Estimates, from a fitted model

Columns: ML-estimated Debye temperature θ_D [kelvin]; ML-estimated Young's modulus E [GPa]; ML-estimated linear thermal expansion coefficient [10⁻⁶ K⁻¹]
AuC₉Br₂N₂Cl₅F₂: 150 12 28
Ti₃Al₀.₂₈Ga₀.₇₂: 440 150 11
LaGeRu: 250 100 11
Ca₆Mg₂₃Sn: 360 52 21
Ge7Ta3: 410 280 10
Ti₂IrPdSb₂: 280 130 9
Nb3P7: 570 260 7.4
Gd₃Pt: 160 53 13
Sb₂B₄Be₅: 670 240 8
LaAg₀.₂₈Cu₀.₁₂Te₂: 200 64 14
Nb₈In₄₁: 210 90 16
Li₂Mn₃B: 430 110 19
Sm₄Ga₁₀Au₃: 280 120 15
BeGeP2: 550 160 5.1
SrCo2Pb9: 130 46 21
AlBV: 790 330 9
Mn₄B: 540 270 14
Co₃Sn₂: 350 180 13
Ge₂Ru: 440 220 10
Lu0.96Cr6Ge6Pd0.04: 460 200 14
BaIrZn: 150 55 13
GdMgCu4: 280 110 16
NaAlS₂: 320 40 18
Rb₂Cu₂Ni(SPd)₂: 180 51 22